Estimates from a network trained on simulations for real and hypothetical materials

We ran ML-r2SCAN on the Sn2Mo3Se4(0 1 0) surface (P-1, triclinic) and found that its ionization potential (IP) is 4.6 eV.
When Ba6ThAs2Au3 (P-1, triclinic) is calculated with ML-HSE06, the estimated VBM–CBM gap is 0.0 eV.
When SrIr2Sb2 (I4/mmm) is calculated with ML-r2SCAN, the ρ(300 K) is 50 μΩ cm.
When Rb2CaV2O7 (P2_1/c, monoclinic) is calculated with ML-r2SCAN, the me* is 15 m_0.